Estimates, from a fitted model

For each compound: ML-estimated energy gap [electron volts]; ML-estimated formation enthalpy [eV/atom]; ML-estimated zero-frequency dielectric constant; ML-estimated shear modulus G [GPa]; ML-estimated Debye temperature [kelvin]
CaAg$_4$(FeO$_3$)$_2$ | 1.75, -1.3, 13.6, 30.5, 282
Eu$_2$GaHP$_2$ | 0.90, -1.0, 16.1, 33.9, 272
Mn0.2SZn0.8 | 3.47, -1.0, 8.7, 28.4, 316
NbO$_2$F$_{0.99}$Cl$_{0.01}$ | 3.20, -3.0, 74, 40.8, 354
promethium(III) sulfide | 2.75, -2.4, 19.2, 38.9, 309
CuZnGa0.94Cr0.06Se3 | 1.80, -0.67, 10.6, 28.4, 262
Na$_2$Ca$_4$NiBr$_{12}$ | 3.67, -2.0, 6.6, 9.7, 176
Zn$_{0.714}$Al$_{0.0858}$Ga$_{0.1092}$S | 3.42, -1.1, 8.7, 31.5, 338